# Properties predicted by machine learning for known or invented materials (not calculations)

1. LaScO3/Ba0.5Ca0.5Hf0.25Sn0.75O3 on BiScO3(001): an ML model of a dielectric-dependent hybrid + SOC (remark: this method failed a lab check) conduction band step from the first layer to the second layer -1.81 eV
2. junction between lead titanate and La<sub>0.5</sub>Bi<sub>0.5</sub>InO<sub>3</sub> on SrTiO<sub>3</sub>(001): an ML model of a dielectric-dependent hybrid + SOC (remark: this method failed a lab check) conduction band step from the first layer to the second layer 1.31 eV
3. junction between Ba<sub>0.5</sub>Sr<sub>0.5</sub>TiO<sub>3</sub> and K<sub>0.5</sub>Na<sub>0.5</sub>SbO<sub>3</sub> on SrTiO<sub>3</sub>(001): an ML model of a dielectric-dependent hybrid + SOC (remark: this method failed a lab check) conduction band step from the first layer to the second layer -1.78 eV
4. junction between Ba<sub>0.5</sub>Pb<sub>0.5</sub>ZrO<sub>3</sub> and La<sub>0.5</sub>Bi<sub>0.5</sub>ScO<sub>3</sub> on PbSnO<sub>3</sub>(001): an ML model of a dielectric-dependent hybrid + SOC (remark: this method failed a lab check) conduction band step from the first layer to the second layer -0.22 eV
5. junction between yttrium indium oxide and strontium zirconate on SrTiO<sub>3</sub>(001): an ML model of a dielectric-dependent hybrid + SOC (remark: this method failed a lab check) conduction band step from the first layer to the second layer 0.25 eV
6. CaZrO3/Sr0.5Pb0.5Zr0.75Ti0.25O3 on SrZrO3(001): an ML model of a dielectric-dependent hybrid + SOC (remark: this method failed a lab check) conduction band step from the first layer to the second layer -1.30 eV
7. junction between PbHf<sub>0.75</sub>Ti<sub>0.25</sub>O<sub>3</sub> and PbZr<sub>0.5</sub>Ti<sub>0.5</sub>O<sub>3</sub> on BiInO<sub>3</sub>(001): an ML model of a dielectric-dependent hybrid + SOC (remark: this method failed a lab check) conduction band step from the first layer to the second layer -0.11 eV
8. junction between LaAl<sub>0.75</sub>In<sub>0.25</sub>O<sub>3</sub> and KTa<sub>0.25</sub>Sb<sub>0.75</sub>O<sub>3</sub> on YInO<sub>3</sub>(001): an ML model of a dielectric-dependent hybrid + SOC (remark: this method failed a lab check) conduction band step from the first layer to the second layer -3.54 eV
9. junction between β-Al<sub>0.75</sub>In<sub>0.25</sub>GaO<sub>3</sub> and β-Al<sub>1.25</sub>In<sub>0.5</sub>Ga<sub>0.25</sub>O<sub>3</sub> on β-In<sub>0.5</sub>Ga<sub>1.5</sub>O<sub>3</sub>(010): an ML model of a dielectric-dependent hybrid + SOC (remark: this method failed a lab check) conduction band step from the first layer to the second layer -0.02 eV
10. junction between BaSn<sub>0.5</sub>Ge<sub>0.5</sub>O<sub>3</sub> and Ba<sub>0.5</sub>Pb<sub>0.5</sub>Sn<sub>0.5</sub>Ti<sub>0.5</sub>O<sub>3</sub> on PbHfO<sub>3</sub>(001): an ML model of a dielectric-dependent hybrid + SOC (remark: this method failed a lab check) conduction band step from the first layer to the second layer 2.50 eV
11. β-Al1.25Ga0.75O3/β-Al1.25In0.25Ga0.5O3 on β-AlGaO3(−201): an ML model of a dielectric-dependent hybrid + SOC (remark: this method failed a lab check) conduction band step from the first layer to the second layer -0.33 eV
12. junction between potassium niobate and Ba<sub>0.5</sub>Sr<sub>0.5</sub>Hf<sub>0.25</sub>Ti<sub>0.75</sub>O<sub>3</sub> on YLuO<sub>3</sub>(001): an ML model of a dielectric-dependent hybrid + SOC (remark: this method failed a lab check) conduction band step from the first layer to the second layer 0.59 eV
13. junction between lead titanate and Ba<sub>0.5</sub>Pb<sub>0.5</sub>Sn<sub>0.25</sub>Ti<sub>0.75</sub>O<sub>3</sub> on PrScO<sub>3</sub>(001): an ML model of a dielectric-dependent hybrid + SOC (remark: this method failed a lab check) conduction band step from the first layer to the second layer -0.05 eV
14. junction between lead zirconate and Sr<sub>0.5</sub>Ca<sub>0.5</sub>Hf<sub>0.25</sub>Sn<sub>0.75</sub>O<sub>3</sub> on PbSnO<sub>3</sub>(001): an ML model of a dielectric-dependent hybrid + SOC (remark: this method failed a lab check) conduction band step from the first layer to the second layer 0.35 eV
15. junction between potassium tantalate and Ba<sub>0.5</sub>Pb<sub>0.5</sub>Hf<sub>0.5</sub>Ti<sub>0.5</sub>O<sub>3</sub> on KSbO<sub>3</sub>(001): an ML model of a dielectric-dependent hybrid + SOC (remark: this method failed a lab check) conduction band step from the first layer to the second layer 0.61 eV
16. BiScO3/SrSnO3 on LaInO3(001): an ML model of a dielectric-dependent hybrid + SOC (remark: this method failed a lab check) conduction band step from the first layer to the second layer -0.64 eV
17. junction between KNb<sub>0.5</sub>Sb<sub>0.5</sub>O<sub>3</sub> and PbZr<sub>0.25</sub>Ti<sub>0.75</sub>O<sub>3</sub> on SrGeO<sub>3</sub>(001): an ML model of a dielectric-dependent hybrid + SOC (remark: this method failed a lab check) conduction band step from the first layer to the second layer -1.02 eV
18. junction between strontium titanate and Sr<sub>0.5</sub>Pb<sub>0.5</sub>SnO<sub>3</sub> on LSAT(001): an ML model of a dielectric-dependent hybrid + SOC (remark: this method failed a lab check) conduction band step from the first layer to the second layer 0.35 eV
19. SrZr0.25Hf0.75O3/KTaO3 on LaAl0.5Y0.5O3(001): an ML model of a dielectric-dependent hybrid + SOC (remark: this method failed a lab check) conduction band step from the first layer to the second layer -2.20 eV
20. junction between Na<sub>0.5</sub>Ag<sub>0.5</sub>TaO<sub>3</sub> and sodium antimonate on KTaO<sub>3</sub>(001): an ML model of a dielectric-dependent hybrid + SOC (remark: this method failed a lab check) conduction band step from the first layer to the second layer -1.63 eV
21. AgNbO3/Ba0.5Ca0.5Hf0.75Ge0.25O3 on PrScO3(001): an ML model of a dielectric-dependent hybrid + SOC (remark: this method failed a lab check) conduction band step from the first layer to the second layer 2.90 eV
22. SrSnO3/SrHfO3 on YInO3(001): an ML model of a dielectric-dependent hybrid + SOC (remark: this method failed a lab check) conduction band step from the first layer to the second layer 2.22 eV
23. junction between β-Al<sub>0.5</sub>In<sub>0.25</sub>Ga<sub>1.25</sub>O<sub>3</sub> and β-AlIn<sub>0.5</sub>Ga<sub>0.5</sub>O<sub>3</sub> on β-Ga<sub>2</sub>O<sub>3</sub>(010): an ML model of a dielectric-dependent hybrid + SOC (remark: this method failed a lab check) conduction band step from the first layer to the second layer -0.19 eV
24. junction between β-(Al<sub>0.75</sub>Ga<sub>0.25</sub>)<sub>2</sub>O<sub>3</sub> and β-Al<sub>0.75</sub>In<sub>0.25</sub>GaO<sub>3</sub> on β-Ga<sub>2</sub>O<sub>3</sub>(−201): an ML model of a dielectric-dependent hybrid + SOC (remark: this method failed a lab check) conduction band step from the first layer to the second layer -0.68 eV